Q: What does ML-DD-RSH-CAM give for P on S's site in Mn2SnS6 [C2/m] (remark: further charges may be stable)?
A: The transition level below conduction band (0/-1) is 0.65 eV.